Estimates, from a fitted model

For each compound: ML-estimated thermal conductivity [W/(m K)]; ML-estimated volume per atom [Å³]; ML-estimated bulk modulus B [gigapascals]; ML-estimated coefficient of thermal expansion [10⁻⁶/K]
cubic GeScZr (F-43m) is 14.7 20.5 95 10
CsO6PrZr2 is 2.61 14.94 139 7.7
Ag6Au14P15Pd3Ti6 is 4.43 16.94 112 13
CuS6Ta2 is 4.94 19.56 55 11
GdOPdSe is 4.90 17.29 99 13
CdS2Se is 1.20 23.4 34.9 13
Ag2SiS2.95Se0.05 is 0.230 21.1 54 9
ordered Cs0.5Rb0.5S is 0.73 38.7 15.1 29
ZnPtPb is 19.9 19.24 104 15
O7SeZr2 is 4.11 12.42 145 6.1
DyNi3.6Fe0.4P2 is 7.1 13.17 171 12
AlSe (aluminum monoselenide) is 14.3 24.3 30.1 10
AlGaO5W is 5.8 10.27 204 6.6
monoclinic O2RbTb (P21/m) is 3.03 17.40 85 13
Dy4O27Ta3Yb9 is 2.16 12.86 163 7.9
SrPdS3 is 1.93 21.9 49.1 14